At the ML-r2SCAN level, dilute-limit Mn incorporation in iridium in Fm-3m shows a ΔH_sol (elemental solute reference) of -0.92 eV.